Machine-learning estimates, not calculations

crystal & system & functional & E_bind for neutral defects (positive = bound) [eV] \\
\hline
baddeleyite-type HfO2 & Ta-Ti pair (Ta_Hf–Ti_Hf) & ML-HSE06 & 1.16 \\